Machine-learning estimates, not calculations

Within ML-predicted r2SCAN+rVV10, the GaAs(111)B/KDyS₂(0001) interface is found to have a work of separation of 0.6 J/m².